Approximate values from a learned model for possibly hypothetical materials (not calculations):

monoclinic K2PrAcO4 [P2/m] | ML-r2SCAN | distance to the next conduction band: 0.43 eV
rhombohedral Ca2TeCl2 [R-3m] | ML-r²SCAN+rVV10 | distance to the next conduction band: 1.27 eV
monoclinic Rb4Re6S13 [C2/c] | ML-r²SCAN+rVV10 | distance to the next conduction band: 0.01 eV
K2SnF4 [Cmcm] | ML-r2SCAN | distance to the next conduction band: 0.24 eV
monoclinic BiTeO4F [C2/m] | ML-r2SCAN | distance to the next conduction band: 0.51 eV
rhombohedral TlH2PS3Se [R-3m] | ML-r2SCAN | distance to the next conduction band: 0.43 eV
orthorhombic Sc2SnO5 [Cmc2_1] | ML-r2SCAN | distance to the next conduction band: 0.70 eV
monoclinic Al4Pd3O12 [Cm] | ML-r2SCAN | distance to the next conduction band: 0.13 eV